Neural-network predictions for real and hypothetical materials

1. CaScAlSiO6 [P2_1/c, No. 14]: ML-r2SCANh (remark: without LO-TO splitting) top zone-centre optical mode 1037 cm-1
2. Ba3Na9Sr12Gd2Sb15 [Cc]: ML-r2SCAN+rVV10 (remark: without LO-TO splitting) top zone-centre optical mode 184 cm-1
3. Mg2GaSbN4 [Pmn2_1, No. 31]: ML-DFT (r2SCAN) (remark: without LO-TO splitting) top zone-centre optical mode 718 cm-1
4. Tl3InAs2Te2O4 [P-3m1, No. 164]: ML-DFT (r2SCAN) (remark: without LO-TO splitting) top zone-centre optical mode 696 cm-1
5. Ca4Hf2Ti2Si3SnO20 [P1]: ML-PBE0 (remark: without LO-TO splitting) top zone-centre optical mode 1004 cm-1
6. Tl4Sb4TeS7 [R3m, No. 160]: ML-DFT (r2SCAN) (remark: without LO-TO splitting) top zone-centre optical mode 277 cm-1
7. Sn(SeO4)2 [C2/c]: ML-DFT (r2SCAN) (remark: without LO-TO splitting) top zone-centre optical mode 1017 cm-1
8. Na2V3O7 [P-3, No. 147]: ML-r2SCAN+U (remark: without LO-TO splitting) top zone-centre optical mode 902 cm-1